rhombohedral Ca2Ge5As12 [R-3m], (0001) facet by an ML model of the study of adsorption in HSE06 (starting from r²SCAN's structures) -> adsorption energy of H by HSE06 -0.1 eV
rhombohedral Y2ReB6 [R3], (12-38) facet by ML-DFT (r2SCAN) -> surface energy 2.3 J/m2
Ti3ON [R-3], (0001) surface by ML-RPBE -> adsorption energy of CO by RPBE -2.6 eV
triclinic CdCuAu2F14 [P-1] by ML-hybrid DFT (HSE06) -> estimated band gap 3.2 eV
cubic Ca4P6ON12 [I-43m] by ML-DFT (r2SCAN) -> hole mass 2.8 m_e
tetragonal VRu4Si3 [P4/mmm], (1 0 2) facet by ML-DFT (r2SCAN) -> work function 4.7 eV
orthorhombic Rb3Y(GaO3)2 [Pnnm], 300 K by ML-DFT (r2SCAN) -> isotopically pure lattice thermal conductivity 1.6 W/(m K)
monoclinic Rb4Sb2S5 [Cc], (1 1 1) facet by ML-DFT (r2SCAN) -> surface energy 0.2 J/m2